Approximate values from a learned model:

crystal  method  remark  result
P-31m strontium metaantimonate (10-11)/C2/m gallium oxide (100) interface  ML-r2SCAN+rVV10 with HSE06 band edges  -  conduction-band offset (SrSb2O6 minus Ga2O3) 0.25 eV
Pca21 Bi2MoO6(110) on I41/amd YPO4(100)  ML-r2SCAN+rVV10 with HSE06 band edges  -  conduction-band offset (Bi2MoO6 minus YPO4) -3.95 eV
Fm-3m MgO(100) on I-43d Th3P4(100), fit 2  ML-r2SCAN+rVV10 with HSE06 band edges  -  conduction-band offset (MgO minus Th3P4) 3.12 eV
Fm-3m lanthanum nitride (100)/P4_2/mnm tin dioxide (101) interface, lattice match 2  ML-r2SCAN+rVV10 with HSE06 band edges  -  conduction-band offset (LaN minus SnO2) 0.62 eV
P-4m2 Si3Ge(112) [diamond structure (110)]/Pnma yttrium scandate (100) interface  ML-r2SCAN+rVV10 with HSE06 band edges  -  conduction-band offset (Si3Ge minus YScO3) -1.61 eV
R-3m KLaTe2(10-14)/P6_3/mmc molybdenum ditelluride (0001) interface  ML-r2SCAN+rVV10 with HSE06 band edges  -  conduction-band offset (KLaTe2 minus MoTe2) 0.94 eV
I4/mmm Ca4Bi2O(001)/Pm-3m strontium titanate (100) interface  ML-r2SCAN+rVV10 with HSE06 band edges  -  conduction-band offset (Ca4Bi2O minus SrTiO3) 1.48 eV
P6_3/mmc tungsten disulfide (0001)/Immm Li2PdO2(001) interface  ML-r2SCAN+rVV10 with HSE06 band edges  -  conduction-band offset (WS2 minus Li2PdO2) -1.65 eV
I-42d AgAlS2(110) on C2/m In2Ge2O7(010)  ML-r2SCAN+rVV10 with HSE06 band edges  -  conduction-band offset (AgAlS2 minus In2Ge2O7) 1.60 eV
Fm-3m LiI(100) on F-43m ZnSe(110)  ML-r2SCAN+rVV10 with HSE06 band edges  -  conduction-band offset (LiI minus ZnSe) 2.18 eV
Pm-3m strontium titanate (110)/R-3m RbLaO2(0001) interface  ML-r2SCAN+rVV10 with HSE06 band edges  -  conduction-band offset (SrTiO3 minus RbLaO2) -4.10 eV
Fm-3m SnF3(100)/P2_1/c Ag2SiS3(001) interface  ML-r2SCAN+rVV10 with HSE06 band edges  -  conduction-band offset (SnF3 minus Ag2SiS3) -0.35 eV
Fm-3m lithium fluoride (100)/P6_3/mmc copper scandium oxide (11-20) interface  ML-r2SCAN+rVV10 with HSE06 band edges  -  conduction-band offset (LiF minus CuScO2) 3.30 eV
Imma zinc orthostannate (011) [spinel (111)]/I-42d copper gallium diselenide (110) interface  ML-r2SCAN+rVV10 with HSE06 band edges  -  conduction-band offset (Zn2SnO4 minus CuGaSe2) -0.45 eV
Pbcn calcium metaniobate (100)/P4/nmm neodymium oxychloride (001) interface  ML-r2SCAN+rVV10 with HSE06 band edges  4f levels left out  conduction-band offset (CaNb2O6 minus NdOCl) 1.42 eV
P2_13 ruthenium monosilicide (100)/R3m indium monoselenide (0001) interface  ML-r2SCAN+rVV10 with HSE06 band edges  -  conduction-band offset (RuSi minus InSe) 0.35 eV